Estimates, from a fitted model

For each compound: ML-estimated θ_D [kelvin]; ML-estimated formation enthalpy [eV/atom]; ML-estimated elastic modulus [GPa]
NbSn2PS5 is 226 -0.66 42.9
Mg2AgGaS4 (magnesium silver gallium sulfide) is 297 -1.16 56
Ho-Gd-Au compound Ho0.95Gd0.05Au is 188 -0.89 84
EuCo1.8Ir0.2P2 (europium cobalt iridium phosphide) is 314 -0.94 140
BiRu is 200 0.17 127
Rb2Zn3Se4 (rubidium zinc selenide) (Ibam, No. 72) is 200 -1.09 40.2
Pd-Au compound Pd0.22Au0.78 is 186 -0.07 98
TbCu3Ru4O12 (Im-3) is 479 -1.39 200
HfAl4V2 is 511 -0.34 223
La2VCu9 (P6/mmm) is 258 -0.09 95
LuNb6Si6 (lutetium niobium silicide) is 516 -0.69 287
SbAu is 151 -0.05 52
Li0.88Nb3O1.2N2.8 is 452 -1.56 300
Sc5P6Pd4 is 334 -1.28 160
Mg2.99Y0.01Sb1.45Bi0.55 is 204 -0.45 38.1
K3PbI5 (potassium lead iodide) is 116 -1.28 15.9
LaTaPO is 314 -2.18 154
Gd-Ag-Pb compound GdAg2Pb is 164 -0.37 61
Bi2Se2.32S0.68 is 180 -0.30 51
Cu2S2Se2SnSr is 245 -0.87 57
NiS3 is 356 -0.33 90
Co2TaGe is 330 -0.39 207
Co0.1Fe2.82Ge1.02Te2 is 215 -0.15 62
TaMnSb is 283 -0.20 156
Sr2CuTe0.61W0.39O6 is 398 -2.30 149
CaAg3B3Se7 is 180 -0.42 36.0
ScGePt2 is 252 -1.00 132
B2CrMo2 is 672 -0.44 460
Nb-Hf compound Nb0.95Hf0.05 is 262 -0.03 87
Al0.9898Si0.0202Co0.495Ni0.495 is 536 -0.61 217
Pd-Co compound Pd0.62Co0.38 is 342 -0.04 186
Cs-Rb compound Cs0.8Rb0.2 is 43.2 -0.07 2.10